{"compound": "BaSF", "space_group": "C2/m", "method": "ML-hybrid DFT (HSE06)", "estimated E_g [eV]": 3.66}
{"compound": "OsCu3Fr3Cl7F6", "space_group": "P21", "method": "ML-hybrid DFT (HSE06)", "estimated E_g [eV]": 2.25}
{"compound": "ScPuI4", "space_group": "Cm", "method": "ML-hybrid DFT (HSE06)", "estimated E_g [eV]": 0.67}
{"compound": "C15H14F2N2O", "space_group": "P21212", "method": "ML-hybrid DFT (HSE06)", "estimated E_g [eV]": 4.46}
{"compound": "Zn2NaRb3F8", "space_group": "P-3m1", "method": "ML-hybrid DFT (HSE06)", "estimated E_g [eV]": 7.07}
{"compound": "Sr3Ba3H2BrN3", "space_group": "P4mm", "method": "ML-hybrid DFT (HSE06)", "estimated E_g [eV]": 1.86}
{"compound": "Te3Pd4Pt4Se3", "space_group": "Fm-3m", "method": "ML-hybrid DFT (HSE06)", "estimated E_g [eV]": 0.00}
{"compound": "Mo3Sn2KSe2S3", "space_group": "P21", "method": "ML-hybrid DFT (HSE06)", "estimated E_g [eV]": 0.17}
{"compound": "HgNa2GeSb2", "space_group": "Fm-3m", "method": "ML-G0W0 with spin-orbit coupling", "estimated E_g [eV]": 0.32}
{"compound": "CaHf5O11", "space_group": "P-42m", "method": "ML-hybrid DFT (HSE06)", "estimated E_g [eV]": 6.05}
{"compound": "Ba6LaGa(AlO3)6", "space_group": "R-3", "method": "ML-hybrid DFT (HSE06)", "estimated E_g [eV]": 5.70}
{"compound": "C9H16ClCuNO8", "space_group": "P-1", "method": "ML-hybrid DFT (HSE06)", "estimated E_g [eV]": 3.81}
{"compound": "Cs4Al2CdAs14P2", "space_group": "P21/c", "method": "ML-hybrid DFT (HSE06)", "estimated E_g [eV]": 1.94}
{"compound": "Na2B3ON3", "space_group": "Pmm2", "method": "ML-hybrid DFT (HSE06)", "estimated E_g [eV]": 3.37}
{"compound": "LiGe2PN4", "space_group": "I-4", "method": "ML-hybrid DFT (HSE06)", "estimated E_g [eV]": 4.05}
{"compound": "Sr2Sc2Tl4S11", "space_group": "P21/c", "method": "ML-hybrid DFT (HSE06)", "estimated E_g [eV]": 1.58}